Calculated results with some random noise added

Formula & Symmetry & System & Theory & Remark & Result \\
\hline
monoclinic HfO2 & - & S at an O site paired with Ta on the Hf site & approximate HSE06 & the host may rearrange around S_O–Ta_Hf(+7); S_O–Ta_Hf(+7) may not be converged; S_O(+8) may not be converged; a level of S_O–Ta_Hf may be missing & binding energy for E_F pinned at the host's own trapped hole's level -2.06 eV \\
HfZrO4 & Pc & vacant O site next to a single Sr atom replacing Hf, an ordered alloy & approximate HSE06 & - & binding energy of the pair in charge state 0 1.64 eV \\